# Properties predicted by machine learning for known or invented materials (not calculations)

Within ML-r²SCAN, Ba₃Au₄Al₂ (space group C2/m) is found to have a spectral reflectance R(λ) at 450 nm of 48.5 %.
Within ML-r²SCAN, Ca3Mn3AlCr3Pt2 (space group Amm2) is found to have a spectral reflectance R(λ) at 450 nm of 47.1 %.